Surrogate-model predictions

β-SiC, Co_Si substitution beside Cl in place of one C atom by ML-estimated HSE06 (remark: shallow levels aren't counted) -> transition level for +2/+1 relative to the VBM 1.83 eV
polar orthorhombic HfO2 [Pca21], Li at a Hf site beside Ba at a Hf site by ML-estimated HSE06 (remark: shallow levels aren't counted) -> ε(0/-1) referenced to the valence band edge 1.11 eV
hexagonal BN, complex of substitutional P on the N sublattice and a F_i interstitial by ML-HSE06 (remark: shallow levels aren't counted) -> 0/-1 level relative to the VBM 2.54 eV
baddeleyite (ZrO2), complex of Ga substituting for Zr and an extra, interstitial C atom by ML-estimated HSE06 (remark: shallow levels aren't counted) -> thermodynamic 0/-1 level above the valence band 3.44 eV
2H-AlN, complex of a silicon atom occupying an aluminum site and a cobalt atom at an interstitial site by estimated HSE06 (remark: shallow levels aren't counted) -> transition level above valence band (+2/+1) 3.78 eV